Estimated by a model fitted to DFT

GaAs (111)B with a TiSi2 (001) [Fddd] overlayer; estimated r2SCAN+rVV10 (remark: this method failed a lab check: work of separation); work of separation: 1.68 J/m^2